Estimates, from a fitted model

For each compound: ML-estimated volume per atom [Å³]; ML-estimated enthalpy of formation from the elements [eV/atom]; ML-estimated thermal conductivity k [W/mK]
La0.96Dy0.04Rh3: 17.96, -0.50, 13
Sr4TiRu3O12: 12.25, -2.4, 1.9
TiSb4W: 21.4, -0.22, 6.0
O5Co2C7: 14.59, -0.47, 8
KFeNbO4F: 14.48, -2.5, 2.6
TlCu4AsS4: 19.31, -0.26, 0.66
Ga11H17C4: 12.68, -0.08, 3.9
Na2FeH4ClO4: 11.92, -1.5, 2.8
Cu0.85Zn0.15SbW2O8: 12.48, -1.8, 1.7
Ba2Sn: 43.5, -0.68, 0.70
Sc19NiH4S2N4Cl: 16.29, -1.2, 4.8
Ga0.15Al0.85Nb2O4: 11.28, -2.8, 5.6
Li2SO3: 11.40, -2.0, 2.5
Te2SeH4NCl5O6: 16.91, -0.76, 0.76
Ho5Mo18S28: 18.11, -1.1, 2.1
Nd3Ni2O7: 12.12, -2.8, 2.7
KSr3P3O8F6: 14.03, -3.3, 1.3
MgBi (No. 186): 30.2, -0.25, 10
Na3AsS3O: 21.5, -1.1, 1.1
H10PdC3P2Cl2O: 12.03, -0.33, 1.7
LiTiP0.75As0.25O5: 10.99, -2.8, 3.1
Ba17Y16Zn8Ir4O57: 14.65, -3.0, 1.7
K2CdGeO4: 16.40, -1.9, 2.5
Cs3MnBr4NO3 (Pnma): 29.7, -1.5, 0.61